# A fitted model's guesses for known or invented materials (not calculations)

We ran ML-HSE06 + spin-orbit coupling on the junction between Ga₀.₃₁₂₅Al₀.₆₈₇₅P and In₀.₁₈₇₅Al₀.₅Ga₀.₃₁₂₅P₀.₁₈₇₅Sb₀.₈₁₂₅ on a (001) InP substrate (remark: this method failed a lab check) and found that its VBO (Al₀.₆₈₇₅Ga₀.₃₁₂₅P − In₀.₁₈₇₅Al₀.₅Ga₀.₃₁₂₅P₀.₁₈₇₅Sb₀.₈₁₂₅) is -0.92 eV. We ran ML-HSE06 + spin-orbit coupling on the junction between Ga₀.₁₂₅In₀.₈₇₅P and Zn₀.₇₅Cd₀.₂₅S₀.₃₇₅Se₀.₆₂₅ on a (110) GaSb substrate (remark: this method failed a lab check) and found that its VBO (In₀.₈₇₅Ga₀.₁₂₅P − Zn₀.₇₅Cd₀.₂₅S₀.₃₇₅Se₀.₆₂₅) is 0.44 eV.